ML estimates for materials that may not exist (not simulated directly)

Crystal  Symmetry  Method  Remark  Result
melt-quenched amorphous 33.3Y2O3·55.1SiO2·11.6Al2O3  -  ML-r2SCAN  a learned potential made the glass  formation energy -3.4 eV/atom
NaLiN₂O₆  Pc  ML-r2SCAN  -  shear modulus 11 GPa
rhombohedral KPrTe₂(0001)/orthorhombic GeSe(100) interface  -  ML-r²SCAN+rVV10 with HSE06 band edges  4f levels left out  valence offset (film less substrate) 1.3 eV
Pb₂CaO₅  P-1  an ML model of an optimally tuned hybrid with spin-orbit coupling  -  estimated band gap 1.9 eV
GaScYN₃  I4₁/a  ML-r2SCAN  -  hole mass 0.9 m_e
Mg32Si15C  Im-3m  ML-r²SCAN, without spin-orbit coupling, over all directions  -  mean electron effective mass 0.27 electron masses
MgTe glass (atomic ratio Mg:Te = 28:72)  -  ML-r2SCAN  a learned potential made the glass  static dielectric constant 21
Li7NbO6  P1  ML-r2SCAN  -  estimated band gap 4.3 eV